Surrogate-model predictions for real and hypothetical materials

Crystal & Theory & Ideal work of separation (unrelaxed) [J m-2] \\
\hline
silver(111)/monolayer lead iodide & ML-r²SCAN+rVV10 & 0.40 \\
titanium(0001)/monolayer MoSSe (S side down) & ML-r²SCAN+rVV10 & 3.07 \\